ML-r2SCAN on a learned potential's paths predicts that interstitial Ge diffusion in Ca3GeO5 (space group P6_3mc) (ion charge: 2, path: the easiest) has a migration barrier of 0.78 eV.